Properties predicted by machine learning (not simulated directly).

crystal; theory; remark; energy per unit area required to separate the layers [J m-2]
bilayer MgSe; ML-r2SCAN+rVV10; this method failed a lab check; 0.26
bilayer Ti2SeAsS2; ML-r2SCAN+rVV10; this method failed a lab check; 0.39
bilayer FePS3; ML-r2SCAN+rVV10; this method failed a lab check; 0.27
bilayer TiBr2; ML-r2SCAN+rVV10; this method failed a lab check; 0.20
bilayer SbNi2Te3; ML-r2SCAN+rVV10; this method failed a lab check; 0.54
bilayer NbCoTe4; ML-r2SCAN+rVV10; this method failed a lab check; 0.36
bilayer LaBr2; ML-r2SCAN+rVV10; this method failed a lab check; 0.20
bilayer YCl3; ML-r2SCAN+rVV10; this method failed a lab check; 0.15
bilayer NbTcTe4; ML-r2SCAN+rVV10; this method failed a lab check; 0.35
bilayer NiTeS4; ML-r2SCAN+rVV10; this method failed a lab check; 0.32
bilayer Nb2PdS6; ML-r2SCAN+rVV10; this method failed a lab check; 0.35
bilayer Bi4S3Se3; ML-r2SCAN+rVV10; this method failed a lab check; 0.29
bilayer Li3TiO3(OH); ML-r2SCAN+rVV10; this method failed a lab check; 0.35
bilayer SeSb2S6; ML-r2SCAN+rVV10; this method failed a lab check; 0.29
bilayer CrBr3; ML-r2SCAN+rVV10; this method failed a lab check; 0.20
bilayer CuCN2H3; ML-r2SCAN+rVV10; this method failed a lab check; 0.35
bilayer VS3; ML-r2SCAN+rVV10; this method failed a lab check; 0.34
bilayer NbTe2I2; ML-r2SCAN+rVV10; this method failed a lab check; 0.24
bilayer ErCl3; ML-r2SCAN+rVV10; this method failed a lab check; 0.18
bilayer NbCu2Te3; ML-r2SCAN+rVV10; this method failed a lab check; 0.35
bilayer BiSe2; ML-r2SCAN+rVV10; this method failed a lab check; 0.34
bilayer NbOBr2; ML-r2SCAN+rVV10; this method failed a lab check; 0.23
bilayer Li2MoS4; ML-r2SCAN+rVV10; this method failed a lab check; 0.19
bilayer Nb2RbTe4; ML-r2SCAN+rVV10; this method failed a lab check; 0.38